Values estimated by a neural network for real and hypothetical materials (not calculations)

ML-r2SCAN predicts that rhombohedral AsGaSi$_2$ (space group R3m) has an α$_V$/3 at 300 K of 4.6 10⁻⁶/K.
ML-r2SCAN gives orthorhombic B$_2$C$_3$Ti$_2$Y$_2$ (space group Immm) an α$_V$/3 at 300 K of 6.3 10⁻⁶/K.